Estimates for ideal, clean interfaces

Crystal	Theory	Work of separation [J/m²]
P63/mmc Ti(10-10) on Cmcm TaB(111)	surrogate r2SCAN+rVV10	4.98
I4/mmm NbPd3(001) on P42/n Zr3Ge(100)	surrogate r2SCAN+rVV10	3.93